These calculated values have been blurred a little, so none is exact.

With the approximate r2SCAN functional, the segregation energy at the most favourable site for Mn in Ta at 400 K works out to -0.70 eV.
For a system consisting of manganese in platinum at 700 K, the approximate r2SCAN segregation energy at the most favourable site is -0.19 eV.
In this work, the segregation energy at the most favourable site for tantalum in copper at 500 K at the approximate r2SCAN level is -0.8 eV.
Approximate r2SCAN segregation energy at the most favourable site for niobium in silver at 450 K: -0.24 eV.
Going by approximate r2SCAN, the segregation energy at the most favourable site for osmium in aluminum at 650 K should be -0.91 eV.
